Estimated by a model fitted to DFT

- CuFeO2(01-12)/NaRhO2(10-14) interface: ML-r2SCAN+rVV10 ideal work of separation 2.4 J/m2